ordered Al1.75In0.25Se2.625S0.375 [P3] by ML-r2SCAN+rVV10, without spin-orbit coupling, over all directions → effective mass of electrons 0.36 m_0
AsGeLiO5 [C2/c] by ML-r2SCAN meta-GGA → effective mass of electrons 0.41 m_0
CaFLaS2 [P4/nmm] by ML-r2SCAN meta-GGA → effective mass of electrons 0.42 m_0
H5K3Ni [P4/mbm] by ML-r2SCAN meta-GGA → effective mass of electrons 1.50 m_0